{"compound": "glassy GeSiSe (atomic ratio Ge:Si:Se = 12:28:60)", "method": "ML-r2SCAN", "remark": "a learned potential made the glass", "static dielectric constant": 8.1}
{"compound": "antifluorite K2S(110)/orthorhombic Ag2O3(010) interface", "method": "ML-r²SCAN+rVV10 with HSE06 band edges", "valence offset (film less substrate) [eV]": 0.41}
{"compound": "P4/nmm NdSF(001) on P-4m2 AlInAs2(001) [zincblende (100)]", "method": "ML-r²SCAN+rVV10 with HSE06 band edges", "remark": "4f levels left out", "valence offset (film less substrate) [eV]": -2.04}
{"compound": "BaNdZrNbO4N2", "space_group": "P2_1", "method": "ML-r2SCAN", "bulk modulus [GPa]": 166}
{"compound": "Cs2MoO3(RuO3)", "space_group": "Pnma", "system": "(211) facet", "method": "ML-r2SCAN", "ionization energy [eV]": 4.30}
{"compound": "Cu4Ge11Te13", "space_group": "Cm", "method": "ML-r2SCAN", "electron effective mass [electron masses]": 0.33}
{"compound": "Mg0.1875Zn0.8125O/Al0.125Ga0.875N on ZnO(0001)", "method": "ML-HSE06 + spin-orbit coupling", "remark": "this method failed a lab check", "hole barrier from the first layer into the second [eV]": -0.05}
{"compound": "Fe3GeBi2", "space_group": "Cmcm", "method": "ML-r2SCAN", "estimated band gap [eV]": 0.00}
{"compound": "ScTi10Cu2Te8S12", "space_group": "R-3m", "method": "ML-r²SCAN+rVV10", "plasma frequency [eV]": 1.73}
{"compound": "Al0.875In0.125P/Ga0.25In0.75P (substrate: GaAs(110))", "method": "ML-HSE06 + spin-orbit coupling", "remark": "this method failed a lab check", "electron barrier from the first layer into the second [eV]": 0.03}
{"compound": "La6Zn5B", "space_group": "Cmmm", "method": "ML-r2SCAN", "formation energy [eV per atom]": -0.25}
{"compound": "Tb5Tl3", "space_group": "P63/mcm", "system": "(10-10) surface", "method": "ML-RPBE", "adsorption energy of OH by RPBE [eV]": -2.42}
{"compound": "β-Ga1.5Al0.5O3/β-Al0.25In0.25Ga1.5O3 (substrate: β-Al0.5Ga1.5O3(001))", "method": "an ML model of a dielectric-dependent hybrid + spin-orbit coupling", "remark": "this method failed a lab check", "electron barrier from the first layer into the second [eV]": -0.42}
{"compound": "AgIn3P2S2", "space_group": "P-1", "system": "S_{P} center", "method": "ML-DD-RSH-CAM", "remark": "further charges may be stable", "transition level above valence band (+1/0) [eV]": 1.32}
{"compound": "bilayer As2SO6", "method": "ML-r²SCAN+rVV10", "remark": "this method failed a lab check", "work of separation [J/m²]": 0.315}
{"compound": "glassy Pb–Sr–O (29 at.% Pb, 21 at.% Sr and 50 at.% O)", "method": "ML-r2SCAN", "remark": "a learned potential made the glass", "static dielectric constant": 15.3}
{"compound": "orthorhombic CuSe2(001) with a D03 LaMg3(111) overlayer, fit 3", "method": "ML-r²SCAN+rVV10", "remark": "this method failed a lab check", "work of separation [J/m²]": 3.56}
{"compound": "LaBe3P3", "space_group": "R-3", "method": "ML-r2SCAN", "electron effective mass [electron masses]": 0.49}
{"compound": "AgLaSCl2", "space_group": "Cmcm", "system": "Mg_{Ag} center, at the chemical potential limit most favorable to the defect", "method": "ML-r²SCAN with HSE06 band edges", "remark": "further charges may be stable", "formation energy with Fermi level in mid gap [eV]": 1.04}
{"compound": "Rb2TlInAsPbCl7", "space_group": "P-3m1", "method": "ML-r²SCAN+rVV10", "estimated band gap [eV]": 1.70}
{"compound": "Sr2LaLuS2N2", "space_group": "Cm", "method": "ML-HSE06", "electronic permittivity": 5.67}
{"compound": "amorphous Ge33As21Se25S21", "method": "ML-r²SCAN with HSE06's shift", "remark": "a learned potential made the glass; this method failed a lab check", "estimated Tauc gap [eV]": 1.21}
{"compound": "hexagonal Mg(0001) with a tetragonal Ba4As2O(001) overlayer, fit 3", "method": "ML-r²SCAN+rVV10", "remark": "this method failed a lab check", "work of separation [J/m²]": 0.65}
{"compound": "fcc Au", "system": "Al as a dilute alloying solute", "method": "ML-r2SCAN", "heat of solution from its element [eV]": -0.82}
{"compound": "AuAl2(111)/α-In2Se3 monolayer (octahedral In down)", "method": "ML-r²SCAN+rVV10 with HSE06 band edges", "remark": "this method failed a lab check", "electron barrier [eV]": -0.44}
{"compound": "La2Au2As3(20-1) surface", "space_group": "C2/m", "system": "from the bulk band edges", "method": "ML-HSE06", "ionization energy [eV]": 4.19}
{"compound": "BiInO3", "space_group": "Cc", "system": "(010) surface", "method": "ML-r²SCAN+U", "ionization energy [eV]": 6.08}
{"compound": "Hf5P3(0001) surface", "space_group": "P6_3/mcm", "method": "an ML model of the study of adsorption in HSE06+D4 (starting from r²SCAN's structures)", "adsorption energy of H by HSE06+D4 [eV]": -1.66}
{"compound": "Sr3As4", "space_group": "Fdd2", "system": "V_{As} center", "method": "ML-DD-RSH-CAM", "remark": "further charges may be stable", "transition level above valence band (+1/0) [eV]": 1.17}
{"compound": "BiAlWO6(10-10) surface", "space_group": "P3", "method": "ML-r2SCAN", "surface energy [J/m²]": 0.76}
{"compound": "CsGa3In3(NO2)F20", "space_group": "P-1", "method": "ML-GW (G0W0@HSE06)", "estimated band gap [eV]": 8.64}
{"compound": "Mg3Al2As4", "space_group": "P-3m1", "method": "ML-r2SCAN", "shear modulus [GPa]": 28.7}